Surrogate-model predictions

Calculations on Cu (001) on a TiC (001) (rock salt type) substrate with ML-predicted r2SCAN+rVV10 (remark: this method has passed no lab check, and failed one on pairs that react) yield a W_sep of 2.4 J/m2.
Calculations on Au (001) on a TiO2 (100) (rutile structure) substrate with ML-predicted r2SCAN+rVV10 (remark: this method failed a lab check: a work of adhesion's change between two substrates) yield a W_sep of 0.5 J/m2.
With ML-predicted r2SCAN+rVV10, we obtain for hexagonal Mg (0001)/tetragonal SrCu2O2 (100) (remark: this method failed a lab check: work of separation) a W_sep of 1 J/m2.
Calculations on hexagonal BeO (0001)A/tetragonal MgF2 (101) with ML-predicted r2SCAN+rVV10 yield a W_sep of 1.3 J/m2.
With ML-predicted r2SCAN+rVV10, we obtain for Fd-3m PrMg2(111) on Pmmn Ag3Sn(100) a W_sep of 2 J/m2.
Calculations on hcp Os (0001)/hexagonal LaGa2 (0001) with ML-predicted r2SCAN+rVV10 yield a W_sep of 3.8 J/m2.
With ML-predicted r2SCAN+rVV10, we obtain for bcc Li (100)/AlB2-type ThNi2 (10-11) a W_sep of 1.4 J/m2.
Calculations on orthorhombic ScGe (001)/CsCl-type LiTl (100) with ML-predicted r2SCAN+rVV10 yield a W_sep of 1.2 J/m2.
With ML-predicted r2SCAN+rVV10, we obtain for Pm-3n Nb3Te(110) on P42/nmc HfO2(100) (remark: this method failed a lab check: work of separation) a W_sep of 2.3 J/m2.
Calculations on hexagonal Al5C3N (0001)/tetragonal LuPO4 (110) with ML-predicted r2SCAN+rVV10 yield a W_sep of 1 J/m2.
With ML-predicted r2SCAN+rVV10, we obtain for cubic ZnSe (100)/rock-salt KI (100) a W_sep of 0.3 J/m2.
With ML-predicted r2SCAN+rVV10, we obtain for Pm-3m ErMg(111) on Fm-3m Ni(111) a W_sep of 3.3 J/m2.